These calculated values have been blurred a little, so none is exact.

For the conduction band step from PbSe to Gd3Ga5O12 of Ia-3d Gd3Ga5O12(110) on Fm-3m PbSe(110) (remark: 4f levels left out), approximate r2SCAN+rVV10 with HSE06 band edges yields 1.90 eV.
Within approximate r2SCAN, the strongest segregation energy for the Ag(Zn) alloy at 550 K comes to about -0.17 eV.
According to approximate r2SCAN, the migration energy in the (-1 0 2) plane for interstitial Ca (Ca(i)) diffusion in monoclinic ZrO2 (q = +2) equals about 2.32 eV.
Here the binding energy Eb (C(i)^• + O(i)^× ⇌ (C(i)–O(i))^•, isolated defects minus complex) for a complex of an O interstitial and a C interstitial (O(i)–C(i)) in Si is given by approximate HSE06 as 1.5 eV.
With approximate HSE06, the interfacial segregation energy (Si bulk reference) for Zn_Si at the GaP/Si(001) heterointerface (1.69×10¹⁴ atoms/cm²) is -0.93 eV.
Property: binding energy Eb (neutral pair from neutral constituents, isolated defects minus complex); system: a complex of a W-on-In substitution and a Mg-on-Zn substitution (WIn–MgZn) in indium gallium zinc oxide (InGaZnO4) (P2/m, compositionally ordered alloy); approximate HSE06 value: about 0.30 eV.
The approximate HSE06 result for the trap depth Ec − Et (3+/+) of a complex of a H interstitial and the O vacancy (H(i)–V(O)) in α-Al2O3 (remark: the atom fills the vacancy) is about 6.59 eV.
We report the approximate r2SCAN unrelaxed work of adhesion for the crystalline Sc3Zr/HfO2 interface, with 4.5 O/nm² at the interface (remark: a learned potential made the glass) as 4.0 J/m^2.
For interstitial F at the In0.25Ga0.75As/GaAs(001) interface (1.56×10¹⁴ atoms/cm²), the site-energy difference ΔE (In0.25Ga0.75As interior − GaAs interior) at the approximate HSE06 level of theory is -0.3 eV.
System: Ge-vacancy-assisted migration of Ge-site In in rutile GeO2 (q = -5) (remark: The guest and the vacancy have formal charges of one sign, so they may repel, and be kept together only by the definition); functional: approximate r2SCAN; [1 -1 0] migration barrier: 2.70 eV.
The approximate r2SCAN value of the binding energy Eb (V(Ge)′ + V(Ge)′ ⇌ (V(Ge)–V(Ge))′′, isolated defects minus complex) for a complex of the Ge vacancy and the Ge vacancy (VGe–VGe) in zinc blende SiGe (compositionally ordered alloy) (remark: v_Ge–v_Ge(-2) can rearrange into a lower defect; a lower state of v_Ge–v_Ge(-2) may be missing; v_Ge(-1) can rearrange into a lower defect) is 1.29 eV.
For a complex of the Si vacancy and a F-on-O substitution (VSi–FO) in quartz (SiO2) (P3221) (remark: F_O–v_Si(-3) may not be converged; the host may rearrange around v_Si(-2)), the binding energy Eb (F(O)′ + V(Si)′′ ⇌ (F(O)–V(Si))′′′, isolated defects minus complex) expected from approximate PBE0 is 6.3 eV.
For Tl incorporated on Ge or Si sites at the boundary between the Si0.75Ge0.25 layer and the underlying Si(001) (1.69×10¹⁴ atoms/cm²) (remark: the alloy is an ordered stand-in), we find the approximate r2SCAN interfacial segregation energy (Si bulk reference) to be -0.10 eV.
